Predictions of a model fitted to DFT (not calculations):

- SiO2-HfO2-Y2O3 glass (37.9 mol% HfO2 and 18.3 mol% Y2O3, balance SiO2): ML-r²SCAN (remark: a learned potential made the glass) static k value 12.4
- GeO2-Al2O3-SiO2-SrO glass (22.9 mol% SiO2, 14.3 mol% Al2O3 and 3.4 mol% SrO, balance GeO2): ML-r²SCAN (remark: a learned potential made the glass) static k value 6.23